Estimates from a network trained on simulations for possibly hypothetical materials (not first-principles results):

| Formula | Space group | System | Theory | Remark | Result |
|---|---|---|---|---|---|
| amorphous Zr13Te79Se8 | - | - | ML-r2SCAN with HSE06's shift | a learned potential made the glass; this method failed a lab check | estimated optical gap E_opt from Tauc extrapolation 0.69 eV |
| orthorhombic AgSrAsO4 | Cmcm | Si_As | ML-r2SCAN with HSE06 band edges | further charges may be stable | (0/−) thermodynamic transition level above the valence band edge 1.24 eV |
| Fm-3m Pd(111) on Fm-3m SrS(100), coincidence cell 2 | - | - | ML-r2SCAN+rVV10 | this method failed a lab check | work per unit area to separate the interface into two free surfaces 1.34 J m-2 |
| P4/mmm MnIr(110) on P-4m2 InGaP2(100) [zincblende (110)] | - | - | ML-r2SCAN+rVV10 | this method failed a lab check | work per unit area to separate the interface into two free surfaces 2.95 J m-2 |
| Ag2AlF5 | Immm | - | ML-HSE06 hybrid DFT | - | estimated VBM–CBM gap 3.54 eV |
| tetragonal LiKS | P4/nmm | - | ML-r2SCAN meta-GGA | - | me* 0.37 mₑ |
| a-Si0.85Ca0.15OxNy (N/(N+O) = 0.66) | - | - | ML-r2SCAN with HSE06's shift | a learned potential made the glass; this method failed a lab check | estimated optical gap E_opt from Tauc extrapolation 4.87 eV |
| Sr2Ge4In3Bi | P-6m2 | - | ML-r2SCAN meta-GGA | - | Drude plasma frequency 3.29 eV |
| monoclinic Co2Na7RbO6 | C2/m | - | ML-HSE06 hybrid DFT | - | electronic contribution to the dielectric constant 2.92 |
| a-As16Se48Si11Te25 | - | - | ML-r2SCAN+D3 | a learned potential made the glass | estimated Eg excluding tail states 1.47 eV |
| tetragonal In4Ag2Sc | I4/mmm | - | ML-r2SCAN meta-GGA | - | Drude plasma frequency 4.93 eV |
| GaAs(001) with an AuGa2 overlayer | - | - | ML-r2SCAN meta-GGA | - | areal energy density of the interface 0.77 J m-2 |
| cubic MgK2Br4 | Fd-3m | (100) slab | ML-r2SCAN+rVV10 | - | surface formation energy 0.23 J m-2 |
| monoclinic W2InNaO8 | P2/c | (100) slab, from the bulk band edges | ML-HSE06 hybrid DFT | - | ionization potential (IP) 6.71 eV |
| monoclinic W3CoZrAcSrO12 | Pm | - | ML-r2SCAN+U | - | hole mass 2.88 mₑ |
| a-B2O3-Li2O-SiO2 (32.2 mol% Li2O and 26.1 mol% SiO2, balance B2O3) | - | - | ML-r2SCAN meta-GGA | a learned potential made the glass | ε(0) 5.38 |
| rhombohedral Bi4Ge3Se12 | R3c | - | ML-r2SCAN meta-GGA | without LO-TO splitting | ω_max(Γ) 270 1/cm |
| trigonal Al2Ru3Sc | P-3m1 | - | ML-r2SCAN meta-GGA | - | Drude plasma frequency 5.08 eV |
| monoclinic GaTi4Sc6Si8SbO37 | Cc | - | ML-HSE06 hybrid DFT | - | estimated VBM–CBM gap 4.72 eV |
| Rh(111)–FeB-type ZrSi(210) interface | - | - | ML-r2SCAN+rVV10 | this method failed a lab check | reversible work per unit area to separate the interface into two free surfaces 4.61 J m-2 |
| amorphous La71S29 oxide | - | - | ML-r2SCAN+rVV10 | a learned potential made the glass | energy of formation ΔEf -3.26 eV atom⁻¹ |
| orthorhombic Cu3ScSi2 | Imma | - | ML-r2SCAN meta-GGA | - | ΔHf -0.37 eV atom⁻¹ |
| monoclinic Sr(ClO3)2·H2O | C2/c | - | ML-r2SCAN meta-GGA | - | hole mass 7.5 mₑ |
| GaN(000-1) with a Ni3B overlayer | - | - | ML-r2SCAN with HSE06 band edges | this method failed a lab check | n-type Schottky barrier 0.70 eV |
| amorphous Ni82Co9P4La5 | - | - | ML-r2SCAN meta-GGA | a learned potential made the glass; the modulus is about 15% above a fully relaxed glass's | Young's modulus of elasticity 115 GPa |
| orthorhombic Fe6Cd2CaO12 | Imma | (110) slab | ML-r2SCAN+U | - | ionization potential (IP) 5.11 eV |
| interface of Ca0.5Pb0.5Zr0.5Hf0.5O3 with NaSbO3 on a (001) PbHf0.5Ge0.5O3 substrate | - | - | an ML model of a dielectric-dependent hybrid+SOC | this method failed a lab check | conduction-band edge of the second layer above that of the first layer -3.17 eV |
| monoclinic CdCa5O6 | C2/m | temperature: 300 | ML-r2SCAN meta-GGA | - | isotropic average of the lattice thermal conductivity tensor at room temperature without isotopic disorder (phonon Boltzmann equation, r2SCAN meta-GGA) 8.5 W m⁻¹ K⁻¹ |
| hexagonal WV2BaO6 | P-62m | - | ML-r2SCAN+rVV10 | without LO-TO splitting | ω_max(Γ) 721 1/cm |
| amorphous Si78Ca12Zr10 oxynitride with 44% N | - | - | ML-r2SCAN+rVV10 | a learned potential made the glass | Young's modulus of elasticity 130 GPa |
| triclinic VBi2O4 | P-1 | (01-1) slab | ML-r2SCAN meta-GGA | - | vacuum work function 3.48 eV |
| a-Sb13Se72Si15 | - | - | ML-r2SCAN+D3 | a learned potential made the glass | per-atom formation energy -0.22 eV atom⁻¹ |